Compound, Space group, Method, Shear modulus [GPa]
Pb3HfTi2O9, Pmm2, ML-r2SCAN+U, 46